Properties predicted by machine learning (not simulated directly)

## lutetium tantalate (010) [P2/c]/indium phosphide (110) [F-43m]
ML-r2SCAN+rVV10 with HSE06 band edges results
valence band lineup (LuTaO4 measured from InP): -3.4 eV

## largely disordered thallium/hafnium silicate gate stack, with 4.5 O/nm² at the interface
ML-r2SCAN results
remark: a learned potential made the glass
rigid work of separation: 1.6 J m⁻²

## amorphous Mg36Hf23Ti22Y19 oxide
ML-r2SCAN with HSE06's shift results
remark: a learned potential made the glass; this method failed a lab check
predicted Eg (Tauc): 4.5 eV

## Ba3SbAsSe2O5 in #194
ML-r2SCAN+rVV10 results
isotope-pure κph at T = 300 K, averaged over directions (BTE, r2SCAN): 1.3 W/mK

## amorphous Ga2Hf2O7 on monolayer MoS2
ML-r2SCAN with hybrid band edges results
remark: a learned potential made the glass; this method failed a lab check
ΔEc (Ga2Hf2O7 relative to MoS2): 1.5 eV

## interface of β-In0.5Al1.5O3 with β-Ga1.5In0.5O3, (001) orientation, at the in-plane lattice constant of β-AlGaO3
an ML model of a dielectric-dependent hybrid + SOC results
remark: this method failed a lab check
valence band lineup (β-Al1.5In0.5O3 measured from β-In0.5Ga1.5O3): -0.4 eV

## RbAgH2 in P-4
ML-r2SCAN results
valence-band hole effective mass: 1.2 m0

## interface of germanium with GaSb0.25As0.75, (110) orientation, at the in-plane lattice constant of GaP
ML-HSE06 + SOC results
remark: this method failed a lab check
conduction band lineup (GaAs0.75Sb0.25 measured from Ge): 0.1 eV

## Rh3Ca/alumina gate stack
ML-r2SCAN results
remark: a learned potential made the glass
rigid work of separation: 2.0 J m⁻²

## Si0.875Ge0.0625Sn0.0625/Al0.6875Ga0.3125As on Si(001)
ML-HSE06 + SOC results
remark: this method failed a lab check
conduction band lineup (Al0.6875Ga0.3125As measured from Si0.875Ge0.0625Sn0.0625): 0.3 eV

## LaPd3(100) [Pm-3m]/Ca4Bi2O(001) [I4/mmm]
ML-r2SCAN+rVV10 results
remark: this method failed a lab check
ideal work of separation (W_sep): 1.9 J m⁻²

## germanium telluride (11-20) [R3m]/tungsten disulfide (0001) [P63/mmc]
ML-r2SCAN+rVV10 with HSE06 band edges results
valence band lineup (GeTe measured from WS2): 0.7 eV

## TlPbZrTaS6 in #160
ML-HSE06 results
predicted VBM–CBM gap: 0.4 eV

## TiCu2Al on AlN(10-10)
ML-r2SCAN results
energy per unit interface area: 2.0 J m⁻²

## In0.625Al0.375As0.375P0.625/In0.4375Al0.1875Ga0.375As on InAs(001)
ML-HSE06 + SOC results
remark: this method failed a lab check
valence band lineup (In0.625Al0.375As0.375P0.625 measured from In0.4375Al0.1875Ga0.375As): -0.3 eV

## LaIr5 on Ge(110)
ML-r2SCAN results
energy per unit interface area: -0.8 J m⁻²

## Ba2Au3Zn4Sn in #115
ML-r2SCAN results
predicted VBM–CBM gap: 0.0 eV

## amorphous Si0.9Al0.1O1.67N0.19 on GaSb
ML-r2SCAN with hybrid band edges results
remark: a learned potential made the glass; this method failed a lab check
ΔEc (Si0.9Al0.1O1.67N0.19 relative to GaSb): 3.8 eV

## Hf2MnCrFe12P8 in #174
ML-r2SCAN results
E_f: -0.5 eV per atom

## C12F10CaO5Se in #15
ML-r2SCAN+rVV10 results
valence-band hole effective mass: 8 m0

## AgTa7S14 in #176
ML-r2SCAN+rVV10 results
E_f: -1.2 eV per atom

## W in Pm-3n, dilute Ti solute
ML-r2SCAN results
impurity solution energy relative to its pure element: -0.4 eV

## LiAg5Br8(103) in #82
ML-r2SCAN+rVV10 results
E_surf: 0.3 J m⁻²

## Sr2BiLaS4 in P2/m
ML-r2SCAN+rVV10 results
E_f: -2.0 eV per atom